Estimated by a model fitted to DFT

Compound & Theory & Remark & Ideal work of separation [J m-2] \\
\hline
Hf(0001) on PtSi(111) (MnP structure) & surrogate r2SCAN+rVV10 & this method has passed no lab check, and failed one on pairs that react & 4.1 \\
BiO$_2$ (100) (C2/c) on Cu$_2$CdSnTe$_4$ (101) (I-42m) & surrogate r2SCAN+rVV10 & - & 0.6 \\
P42/mnm MgF2(100) on Fm-3m BaS(100) & surrogate r2SCAN+rVV10 & - & 0.6 \\
Ti$_3$Ge (101) (I-4) on Na (111) (Im-3m) & surrogate r2SCAN+rVV10 & - & 1.2 \\
CdCl$_2$ (0001) (R-3m) on CaGe$_2$O$_5$ (010) (P-1) & surrogate r2SCAN+rVV10 & - & 0.3 \\
Ti$_2$GaC (0001) (P6$_3$/mmc) on NdMg$_2$ (100) (Fd-3m) & surrogate r2SCAN+rVV10 & - & 2.8 \\
Th (100) (Fm-3m) on V$_3$Sb (111) (Pm-3n) & surrogate r2SCAN+rVV10 & - & 3.1 \\
C2/m Nb2Se(100) on Fm-3m ZrN(100) & surrogate r2SCAN+rVV10 & - & 2 \\
TaN (10-10) (P-62m) on Mg$_3$Sb$_2$ (0001) (P-3m1) & surrogate r2SCAN+rVV10 & this method failed a lab check: work of separation & 2.5 \\
Ba$_3$As$_2$O$_8$ (01-12) (R-3m) on RuSb$_2$ (010) (Pnnm) & surrogate r2SCAN+rVV10 & - & 0.5 \\
BaMoO$_3$ (111) (Pm-3m) on Tc (0001) (P6$_3$/mmc) & surrogate r2SCAN+rVV10 & - & 3.3 \\
Ti$_3$AlC$_2$ (0001) (P6$_3$/mmc) on GdScO$_3$ (100) (Pnma) & surrogate r2SCAN+rVV10 & this method failed a lab check: work of separation & 2.7 \\
PdSb$_2$ (100) (Pa-3) on YGe (010) (Cmcm) & surrogate r2SCAN+rVV10 & - & 1.7 \\
CaSO$_4$ (100) (Cmcm) on K$_2$O (110) (Fm-3m) & surrogate r2SCAN+rVV10 & - & 0.8 \\
ZrRu (100) (Pm-3m) on Cu$_{15}$Si$_4$ (110) (I-43d) & surrogate r2SCAN+rVV10 & - & 3.9 \\
Cu (111) (Fm-3m) on Bi$_2$Te$_2$Se (0001) (R-3m) & surrogate r2SCAN+rVV10 & this method failed a lab check: work of separation & 1 \\
Fe$_3$Al$_2$Si$_4$ (001) (Cmcm) on SrSn$_2$As$_2$ (0001) (R-3m) & surrogate r2SCAN+rVV10 & - & 1.3 \\
NbGe$_2$ (10-10) (P6$_2$22) on CuRhO$_2$ (10-14) (R-3m) & surrogate r2SCAN+rVV10 & this method failed a lab check: work of separation & 2.6 \\
W (110) (Im-3m) on CaMg$_2$N$_2$ (0001) (P-3m1) & surrogate r2SCAN+rVV10 & this method failed a lab check: work of separation & 1.3 \\
La(111) on Nb2O5(100) (B-type pentoxide structure) & surrogate r2SCAN+rVV10 & this method failed a lab check: a work of adhesion's change between two substrates & 2.2 \\
YP (100) (Fm-3m) on MgSb$_2$O$_6$ (100) (P4$_2$/mnm) & surrogate r2SCAN+rVV10 & this method failed a lab check: work of separation & 1.4 \\
I4/mcm Mo5Si3(110) on Cmc21 K2S3(110) & surrogate r2SCAN+rVV10 & this method failed a lab check: work of separation & 1.6 \\
LaH$_2$ (111) (Fm-3m) on Mg$_3$Sb$_2$ (0001) (P-3m1) & surrogate r2SCAN+rVV10 & this method failed a lab check: work of separation & 1.2 \\
R-3m Y2C(0001) on Pnma NiSi(111) & surrogate r2SCAN+rVV10 & - & 3.3 \\